Estimated by a model fitted to DFT

Dy(0001) on a Ni3Si(110) substrate; ML-estimated r2SCAN+rVV10; work of separation (WoS) 4.25 J m⁻²
HfW2(100) on a ZrRh3(100) substrate; ML-estimated r2SCAN+rVV10; work of separation (WoS) 5.86 J m⁻²
Mn2Au(001) on a CaPtO3(001) substrate; ML-estimated r2SCAN+rVV10 (remark: this method failed a lab check: work of separation); work of separation (WoS) 2.72 J m⁻²
Pt2Te3(0001) on a TiSb2(101) substrate; ML-estimated r2SCAN+rVV10; work of separation (WoS) 0.68 J m⁻²